Provenance: each value below was estimated by a machine-learned model emulating the named method, and none was calculated or measured. Some random noise has been added.

Result for an interstitial F atom and the Cl interstitial on neighbouring sites in fluorite CeO2, ML-predicted HSE06 level, complex binding energy (sum of the two neutral formation energies minus that of the neutral pair): 0.62 eV.
For the defect-pair binding energy (all species neutral, positive for attraction) of rhombohedral LaAlO3 containing interstitial Cl and N at a site normally held by O as nearest neighbours, ML-predicted HSE06 yields about 0.91 eV.
The ML-predicted HSE06 functional places the pairing energy (isolated neutral defects minus neutral pair, positive if bound) for the first-neighbour pair formed by the C-on-Mo substitution and one N atom adsorbed on the sheet in monolayer MoS2 at 2.0 eV.
The value we adopt for the ML-predicted HSE06 pair binding strength (energy by which the neutral pair lies below its separate neutral constituents) of the nearest-neighbour configuration of one Se atom in place of a host S atom and a single Fe atom replacing W in WS2 (P63/mmc) is 0.1 eV.
